Estimates from a network trained on simulations for possibly hypothetical materials:

Calculations on HfCu2S3 (space group P31c, no. 159) (temperature: 300) with ML-DFT-r2SCAN yield a directionally averaged lattice thermal conductivity κ_l at 300 K for a monoisotopic composition (Peierls–Boltzmann equation, r2SCAN) of 2.1 W/mK.
Calculations on Sc10RbTe12 (space group P21/m, no. 11) with ML-DFT-r2SCAN yield a B_0 of 39 GPa.
With ML-DFT-r2SCAN, we obtain for amorphous Hf0.87Al0.13Ox (remark: a learned potential made the glass) a zero-frequency dielectric constant of 18.
Calculations on Sn5Te8 (space group C2/m) with ML-r2SCAN+rVV10 yield a G of 11 GPa.
With ML-DFT-r2SCAN, we obtain for a crystalline NbZrN2/a-HfSiO4 stack, with 7 interfacial O atoms per nm² (remark: a learned potential made the glass) an unrelaxed interfacial separation energy per unit area of 3.1 J m⁻².
With ML-r2SCAN+rVV10, we obtain for a (10-12)-oriented surface of Hf2O (space group P63/mmc, no. 194) a surface energy σ of 2.2 J m⁻².
With ML-DFT-r2SCAN, we obtain for a (10-1)-oriented surface of Ti3AlO6 (space group P2/c, no. 13) a vacuum work function of 3.3 eV.
Calculations on CrBeAs2 (space group I-42d, no. 122) with ML-DFT-r2SCAN yield a formation energy per atom of -0.1 eV per atom.
Calculations on amorphous Si0.52Al0.34Mg0.14O1.69 with ML-r2SCAN+rVV10 (remark: a learned potential made the glass) yield a Young's modulus E of 90 GPa.
Calculations on Sm3NiGePt2Pb2 (space group Cmc21, no. 36) with ML-DFT-r2SCAN yield a B_0 of 95 GPa.
Calculations on Ga3In3Zn21MnSr (space group I-4m2, no. 119) with ML-DFT-r2SCAN yield a B_0 of 74 GPa.
Calculations on Sm2O2S(0001) with a GaSb(110) overlayer with ML-r2SCAN+rVV10 (remark: this method failed a lab check) yield an interface separation energy of 0.4 J m⁻².
With ML-DFT-r2SCAN, we obtain for a (100)-oriented surface of GeSeCl2 (space group Pna21, no. 33) a surface energy σ of 0.0 J m⁻².
Calculations on the (100) surface of Ca3Ru2 (space group P4132) with ML-DFT-r2SCAN yield a surface energy σ of 0.8 J m⁻².
With ML-r2SCAN+rVV10, we obtain for bilayer TaNi2Se3 (remark: this method failed a lab check) a separation work of 0.34 J m⁻².
Calculations on V2ZnMo (space group I4/mmm, no. 139) with ML-DFT-r2SCAN yield an intrinsic resistivity at 300 K of 35 μΩ-cm.
With ML-r2SCAN+rVV10, we obtain for I-43d Bi4Si3O12(110) on Cmc21 Si2N2O(010) (remark: this method failed a lab check) an interface separation energy of 1.8 J m⁻².
Calculations on Li(110) on TaC(001) (rock salt structure) with ML-r2SCAN+rVV10 (remark: this method failed a lab check) yield a work of interfacial separation per unit area of 1.8 J m⁻².
Calculations on Sn2Ru3Ti2 (space group I41/acd, no. 142) with ML-DFT-r2SCAN yield a formation energy per atom of -0.5 eV per atom.
With ML-DFT-r2SCAN, we obtain for a crystalline IrC/a-Al2O3 stack, with 2 interfacial O atoms per nm² (remark: a learned potential made the glass; this method failed a lab check) an effective work function of 5.1 eV.
With ML-DFT-r2SCAN, we obtain for WV2SeO11 (space group Cmmm, no. 65) an effective mass (holes) of 2.3 m_e.
Calculations on AuBaBr4 (space group P-1, no. 2) with ML-DFT-HSE06 yield an estimated electronic band gap of 1.3 eV.
With ML-r2SCAN+rVV10 with HSE06 band edges, we obtain for tetragonal BaTiO3(110) with a monoclinic Al2O3(100) overlayer a VBM of Al2O3 relative to BaTiO3 of 0.5 eV.
Calculations on PtCoO2 on an InGaP2(001) substrate with ML-DFT-r2SCAN yield an interfacial energy σ of -1.8 J m⁻².